Machine-learning estimates, not calculations

| crystal | symmetry | case | functional | remark | result |
|---|---|---|---|---|---|
| diamond cubic Si | No. 227 | palladium-chlorine pair (Pd$_{\mathrm{Si}}$–Cl$_{\mathrm{i}}$) | estimated HSE06 hybrid DFT | - | complex binding energy for Fermi level in the middle of the gap (positive means attraction) 0.98 eV |
| beta-Ga$_2$O$_3$ | No. 12 | molybdenum-nitrogen pair (Mo$_{\mathrm{Ga}}$–N$_{\mathrm{O}}$) | surrogate HSE06 hybrid DFT | - | complex binding energy for Fermi level at the conduction band minimum (positive means attraction) 0.08 eV |
| HfO2 | Pca21 | Nb on Hf's site next to Ti on Hf's site | ML-estimated HSE06 hybrid DFT | shallow levels aren't counted | (2+/+) defect level above the top of the valence band 0.38 eV |
| CaF$_2$ | No. 225 | iodine-carbon pair (I$_{\mathrm{F}}$–C$_{\mathrm{i}}$) | surrogate HSE06 hybrid DFT | - | complex binding energy for I$_{\mathrm{F}}$[0] + C$_{\mathrm{i}}$[0] → (I$_{\mathrm{F}}$-C$_{\mathrm{i}}$)[0] (positive means attraction) 0.84 eV |
| sinoite (Si$_2$N$_2$O) | - | nickel-sulfur pair (Ni$_{\mathrm{Si}}$–S$_{\mathrm{O}}$) | ML-HSE06 hybrid DFT | - | complex binding energy for Ni$_{\mathrm{Si}}$[0] + S$_{\mathrm{O}}$[0] → (Ni$_{\mathrm{Si}}$-S$_{\mathrm{O}}$)[0] (positive means attraction) 2.59 eV |
| SiC | P63mc | Mg migration by the interstitial mechanism, 4H, charge 0 | estimated r2SCAN meta-GGA | - | migration barrier 2.11 eV |
| alpha-quartz SiO$_2$ | - | fluorine-iron pair (F$_{\mathrm{O}}$–Fe$_{\mathrm{i}}$) | ML-estimated HSE06 hybrid DFT | - | complex binding energy for F$_{\mathrm{O}}$[0] + Fe$_{\mathrm{i}}$[0] → (F$_{\mathrm{O}}$-Fe$_{\mathrm{i}}$)[0] (positive means attraction) 1.59 eV |
| BN | No. 216 | sulfur-zirconium pair (S$_{\mathrm{N}}$–Zr$_{\mathrm{B}}$) | ML-HSE06 hybrid DFT | shallow levels aren't counted | (2+/+) defect level above the top of the valence band 3.34 eV |
| zincblende InP | No. 216 | chlorine-sulfur pair (Cl$_{\mathrm{P}}$–S$_{\mathrm{P}}$) | ML-HSE06 hybrid DFT | - | complex binding energy for Cl$_{\mathrm{P}}$[2+] + S$_{\mathrm{P}}$[+] → (Cl$_{\mathrm{P}}$-S$_{\mathrm{P}}$)[3+] (positive means attraction) -0.51 eV |
| ordered zincblende InGaAs$_2$ | No. 115 | interstitial lithium (Li$_{\mathrm{i}}$) diffusion, charge state +1 | estimated r2SCAN meta-GGA | - | migration barrier 0.48 eV |
| diamond-cubic Ge | Fd-3m | Ga on Ge's site next to I on Ge's site | surrogate HSE06 hybrid DFT | - | complex binding energy for Ga$_{\mathrm{Ge}}$[-] + I$_{\mathrm{Ge}}$[2+] → (Ga$_{\mathrm{Ge}}$-I$_{\mathrm{Ge}}$)[+] (positive means attraction) 1.01 eV |
| zincblende GaP | - | cadmium-zirconium pair (Cd$_{\mathrm{Ga}}$–Zr$_{\mathrm{Ga}}$) | surrogate HSE06 hybrid DFT | - | complex binding energy for Fermi level at the conduction band minimum (positive means attraction) 0.03 eV |
| zinc-blende ZnSe | F-43m | F on Se's site next to Hf on Zn's site | estimated HSE06 hybrid DFT | - | complex binding energy for F$_{\mathrm{Se}}$[+] + Hf$_{\mathrm{Zn}}$[2+] → (F$_{\mathrm{Se}}$-Hf$_{\mathrm{Zn}}$)[3+] (positive means attraction) -0.49 eV |
| ZB GaAs | - | boron-titanium pair (B$_{\mathrm{Ga}}$–Ti$_{\mathrm{Ga}}$) | surrogate HSE06 hybrid DFT | - | complex binding energy for B$_{\mathrm{Ga}}$[0] + Ti$_{\mathrm{Ga}}$[0] → (B$_{\mathrm{Ga}}$-Ti$_{\mathrm{Ga}}$)[0] (positive means attraction) 0.04 eV |
| cubic Y$_2$O$_3$ | - | iron-lithium pair (Fe$_{\mathrm{i}}$–Li$_{\mathrm{i}}$) | surrogate HSE06 hybrid DFT | - | complex binding energy for neutral defects (positive means attraction) 0.31 eV |
| zincblende ZnS | No. 216 | gallium-oxygen pair (Ga$_{\mathrm{S}}$–O$_{\mathrm{i}}$) | ML-estimated HSE06 hybrid DFT | - | complex binding energy for Ga$_{\mathrm{S}}$[3+] + O$_{\mathrm{i}}$[0] → (Ga$_{\mathrm{S}}$-O$_{\mathrm{i}}$)[3+] (positive means attraction) 1.33 eV |